Values estimated by a neural network for materials that may not exist:

1. F7NbXe [P21/c]: ML-r2SCAN+rVV10 electron band mass 8.5 m_e
2. BaTc(PS4)2 [C2/m]: ML-r2SCAN meta-GGA electron band mass 6.1 m_e
3. CuF8Fe2 [P21/c]: ML-r2SCAN meta-GGA electron band mass 17.1 m_e
4. CaHg3Mg10Mn8S22 [P1]: ML-r2SCAN+rVV10 electron band mass 0.57 m_e
5. Cu2Ta2O7 [C2/c]: ML-r2SCAN meta-GGA electron band mass 6.1 m_e
6. AgC6S3NH2Cl2 [P-1]: ML-r2SCAN+rVV10 electron band mass 3.4 m_e
7. BaIrO8V2 [C2/m]: ML-r2SCAN+U electron band mass 7.6 m_e
8. Sr3Fe2TiO8 [P21]: ML-r2SCAN+U electron band mass 5.9 m_e
9. FO10Si3Y3 [P21/c]: ML-r2SCAN meta-GGA electron band mass 0.61 m_e
10. Mn2N2O9 [Pnma]: ML-r2SCAN+U electron band mass 4.7 m_e
11. KMgPO4·6H2O [Pmn21]: ML-r2SCAN+rVV10 electron band mass 0.51 m_e
12. AmO6RhSr3 [R-3c]: ML-r2SCAN meta-GGA electron band mass 21.2 m_e